- NpY$_3$K$_3$Se$_8$ (R$\bar{3}$m): ML-r²SCAN+rVV10 hole mass (in the ab plane) 2.30 m_e
- ZrCeN$_3$H (P3m1): ML-DFT (r2SCAN) hole mass (in the ab plane) 1.15 m_e